Estimates, from a fitted model

Columns: ML-estimated bandgap [eV]; ML-estimated characteristic Debye temperature [K]; ML-estimated enthalpy of formation [eV/atom]
Nd2CdS4: 2.36 240 -1.9
ClInO (P4/nmm): 3.94 250 -1.7
Cd$_3$MgTe$_4$ (F$\bar{4}$3m): 1.91 160 -0.63
Tl$_2$SnBi$_{0.4}$As$_{1.6}$Se$_6$: 0.98 150 -0.32
Li$_2$Al$_{0.5}$In$_{1.5}$GeS$_6$: 3.51 280 -1.0
RbRu$_{0.03}$La$_{0.97}$S$_2$: 2.81 240 -2.1
PtS0.2O1.8: 1.66 290 -0.69
Na2TlBiS4 (I-42m): 1.50 190 -0.67